Estimated by a model fitted to DFT

compound, method, remark, result
hexagonal Os (101̄1) grown on tetragonal BiOBr (001), ML-estimated r²SCAN+rVV10, this method failed a lab check: work of separation, ideal work of separation (W_sep) 0.57 J/m²
orthorhombic Hf₃AlN (001) grown on tetragonal Ti₃Ge (101), ML-estimated r²SCAN+rVV10, -, ideal work of separation (W_sep) 3.72 J/m²
tetragonal TaP (101) grown on cubic CdTe (110), ML-estimated r²SCAN+rVV10, this method failed a lab check: work of separation, ideal work of separation (W_sep) 1.3 J/m²
tetragonal TaRu (111) grown on tetragonal InGaSb₂ (100) [zincblende (110)], ML-estimated r²SCAN+rVV10, this method failed a lab check: work of separation, ideal work of separation (W_sep) 3.06 J/m²
Cu₃Au (111) on a Sr-terminated SrZrO₃ (010) substrate, ML-estimated r²SCAN+rVV10, this method failed a lab check: a work of adhesion's change between two substrates, separation work 0.95 J/m²
cubic LaMg (110) grown on cubic Pt (100), ML-estimated r²SCAN+rVV10, -, ideal work of separation (W_sep) 4.79 J/m²
Fddd TiGe2(010) on P63/mmc SrAgP(0001), ML-estimated r²SCAN+rVV10, this method failed a lab check: work of separation, ideal work of separation (W_sep) 1.75 J/m²
Cmcm CaAg(001) on Pm-3m HoTl(110), ML-estimated r²SCAN+rVV10, -, ideal work of separation (W_sep) 1.61 J/m²